* 2L-InAsSe3: ML-r2SCAN+rVV10 (remark: this method failed a lab check) separation work 0.28 J m⁻²
* Sr2Ta3TiAg4S10 in P6_322, hexagonal: ML-HSE06 predicted band gap 0.6 eV
* Rb8TaCu4Te3Se16 in I4mm: ML-r2SCAN shear modulus 9 GPa
* CuV2F12 in C2: ML-HSE06 ε_∞ 2.5
* TaMoW2S2O6 in Pm: ML-r2SCAN+rVV10 valence-band hole effective mass 1.5 m_0
* amorphous Al-Zr-Y-O-N (cation ratio Al:Zr:Y = 46:36:18, N/(N+O) = 0.05): ML-r2SCAN (remark: a learned potential made the glass) ε(0) 16
* Ia-3 Y2O3(110) on Pna21 CdP2(100): ML-r2SCAN+rVV10 (remark: this method failed a lab check) interface separation energy 0.9 J m⁻²
* GaAl3P4 in P-43m, cubic, Si_Ga center: ML-r2SCAN with HSE06 band edges (remark: further charges may be stable) charge-state transition level (+/0) referenced to the VBM 2.2 eV
* MgNb2O6 in Pbcn, N on O's site: ML-HSE06 (remark: further charges may be stable) charge-state transition level (0/-) referenced to the VBM 2.0 eV
* amorphous In–Ge–Te–Se (8 at.% In, 7 at.% Ge, 34 at.% Te and 51 at.% Se): ML-r2SCAN+rVV10 (remark: a learned potential made the glass) Young's modulus (Y) 19 GPa
* CeMo2O8 in Pc, monoclinic: ML-r2SCAN+rVV10, averaged at 300 K direction-averaged hole mass 6 m_0
* ZrGa4C4(11-20) surface in P-3m1, trigonal: ML-r2SCAN E_surf 1.6 J m⁻²
* a-SiO2/a-HfO2 heterostructure with a ternary oxide interlayer of 75 cation% Sn and 25 cation% Sr: ML-r2SCAN (remark: a learned potential made the glass; this method failed a lab check; the HfO2 is largely crystalline) change in threshold voltage -0.35 V
* Ca2Sn3O8 in C2/m, monoclinic: ML-r2SCAN static k value 9
* LaAu4Zn8 in I4/mmm: ML-r2SCAN shear modulus 30 GPa
* CdTe(100) grown on GaSb(110): ML-r2SCAN+rVV10 with HSE06 band edges VBO (CdTe − GaSb) -0.8 eV
* Ti5CuGa3 in Cm: ML-r2SCAN predicted band gap 0.0 eV
* VN(111) surface in Fm-3m, cubic: ML-r2SCAN E_surf 2.5 J m⁻²
* Ba(O2)2 in P21/c: ML-r2SCAN valence-band hole effective mass 6 m_0
* amorphous In–Ga–S (52 at.% In, 17 at.% Ga and 31 at.% S): ML-r2SCAN with HSE06's shift (remark: a learned potential made the glass; this method failed a lab check) predicted band gap energy by the Tauc method 0.5 eV
* Mn3B2 in P4/mbm, (201) surface: ML-r2SCAN electron work function 4.8 eV
* RbPrSe2(0001) with a Sn(110) overlayer: ML-r2SCAN+rVV10 with HSE06 band edges (remark: this method failed a lab check; 4f levels left out) E_c − E_F at the interface 2.4 eV
* MnFeGe2 in P4/mmm, (104) surface: ML-r2SCAN electron work function 4.4 eV
* LiZn2VMoO8 in R3, rhombohedral: ML-r2SCAN shear modulus 17 GPa